Estimates for ideal, clean interfaces

## cubic LaZn(110)/hexagonal Pd₂Si(112̄1) interface
surrogate r2SCAN+rVV10 results
work of separation: 2.55 J/m^2

## cubic ScPd₃(110)/orthorhombic Ag₂SO₄(011) interface
surrogate r2SCAN+rVV10 results
remark: this method failed a lab check: work of separation
work of separation: 2.47 J/m^2

## cubic Nb₃Sn(100)/tetragonal HfSiS(001) interface
surrogate r2SCAN+rVV10 results
work of separation: 1.47 J/m^2

## hexagonal Mg(101̄0)/tetragonal Hf₂Si(211) interface
surrogate r2SCAN+rVV10 results
work of separation: 2.15 J/m^2

## P4132 Ta3Al2C(100) on Pnma Co2Si(100)
surrogate r2SCAN+rVV10 results
work of separation: 5.83 J/m^2

## CaCu5-type ThIr₅(0001)/stannite Cu₂CdSnTe₄(001) interface
surrogate r2SCAN+rVV10 results
remark: this method failed a lab check: work of separation
work of separation: 2.25 J/m^2

## tetragonal NdOBr(001)/hexagonal CdS(101̄0) interface
surrogate r2SCAN+rVV10 results
work of separation: 0.28 J/m^2

## AgMg(110) deposited on B-terminated Ta₂B(001)
surrogate r2SCAN+rVV10 results
remark: this method has passed no lab check, and failed one on pairs that react
work of separation: 2.62 J/m^2

## tetragonal NiSi₃P₄(102)/tetragonal Zr₃GeO₈(001) interface
surrogate r2SCAN+rVV10 results
work of separation: 0.83 J/m^2

## hexagonal LaCu₂(0001)/pyrite-type PdAs₂(111) interface
surrogate r2SCAN+rVV10 results
work of separation: 3.13 J/m^2

## cubic ZrMo₂(111)/cubic Fe₄N(111) interface
surrogate r2SCAN+rVV10 results
work of separation: 5.17 J/m^2

## Pm-3m Pd3Sn(100) on Pm-3m TiRe(110)
surrogate r2SCAN+rVV10 results
work of separation: 4.51 J/m^2